Surrogate-model predictions

We ran ML-estimated r2SCAN+rVV10 on Fd-3m LiZn(110) on P-62m TaN(11-20) and found that its work of interfacial separation is 2.16 J/m2.
We ran ML-estimated r2SCAN+rVV10 on I4/mcm CoSn2(101) on Cmcm VB(111) and found that its work of interfacial separation is 2.69 J/m2.